ML estimates for known or invented materials:

[ML-r²SCAN+rVV10] antimony (space group R-3m), dilute Se impurity: solution energy E_sol (elemental solute reference) = -0.07 eV
[ML-DFT-r2SCAN] face-centered cubic platinum, dilute Cu impurity: solution energy E_sol (elemental solute reference) = -0.45 eV
[ML-DFT-r2SCAN] Zr (space group P63/mmc), dilute Cr solute: solution energy E_sol (elemental solute reference) = 0.77 eV
[ML-r²SCAN+rVV10] bismuth (space group R-3m), dilute Ti impurity: solution energy E_sol (elemental solute reference) = 1.36 eV
[ML-DFT-r2SCAN] copper (space group Fm-3m), dilute Mo impurity: solution energy E_sol (elemental solute reference) = 2.04 eV
[ML-DFT-r2SCAN] palladium (space group Fm-3m), dilute Ta impurity: solution energy E_sol (elemental solute reference) = -2.93 eV